Neural-network predictions for real and hypothetical materials (not simulated directly)

formula; symmetry; method; remark; result
intermetallic Ru5Zn4In; P4/mmm, no. 123; ML-DFT-r2SCAN; -; plasma frequency 5.63 eV
PdIr/SiO2 interface; -; ML-DFT-r2SCAN; "a learned potential made the glass; this method failed a lab check"; effective work function 4.63 eV